Compound; Symmetry; System; Theory; Remark; Result
Pt33Se31; R3m, rhombohedral; -; ML-r2SCAN+rVV10; -; energy of formation -0.3 eV/atom
1L phosphorene supported on PdBi2; -; -; ML-r2SCAN+rVV10; -; unrelaxed work of separation 0.4 J/m²
MgB2C2; Cmce; N on C's site; ML-r2SCAN with HSE06 band edges; further charges may be stable; transition level above valence band (+1/0) 1.8 eV
amorphous Y57Mg25Si18; -; -; ML-r2SCAN; a learned potential made the glass; formation energy -0.2 eV/atom
UCoBaO6; C2, monoclinic; -; ML-r2SCAN+U; without LO-TO splitting; top optical phonon 719 cm-1
Pt4PdMg; C2/m, monoclinic; -; ML-r2SCAN; -; shear modulus 75 GPa
Cu2GeO4; C2/m, monoclinic; -; ML-r2SCAN+U; -; energy of formation -1.2 eV/atom
UBaAgSbO6; P4_2/mmc, tetragonal; -; ML-HSE06; without LO-TO splitting; top optical phonon 767 cm-1
ScF3(110) (Pm-3m) on a MgF2(110) (P4_2/mnm) substrate; -; -; ML-r2SCAN+rVV10 with HSE06 band edges; -; valence offset (film less substrate) -0.4 eV
Sc9Co4Ga2As; P4/mmm; -; ML-r2SCAN; -; estimated band gap 0.0 eV
PtAgNa2Br4; P31m, trigonal; -; ML-HSE06; -; estimated band gap 1.0 eV
YB4(100) (P4/mbm) on top of Mg2Sn(111) (Fm-3m); -; -; ML-r2SCAN+rVV10; this method failed a lab check; work of separation 1.8 J/m²
ScRh3(110) (Pm-3m) on top of CaNb2O6(010) (Pbcn); -; -; ML-r2SCAN+rVV10; this method failed a lab check; work of separation 1.8 J/m²
Na6CdCl8; Fm-3m; Mg on Na's site, in the growth that favours it most; ML-r2SCAN with HSE06 band edges; further charges may be stable; formation energy with Fermi level in mid gap -0.1 eV
ZrGaNaO4; Pmc2_1, orthorhombic; -; ML-HSE06; -; estimated band gap 5.0 eV
BaMgO2; Cmcm; F on O's site, in the growth that favours it most; ML-r2SCAN with HSE06 band edges; further charges may be stable; formation energy with Fermi level in mid gap -0.7 eV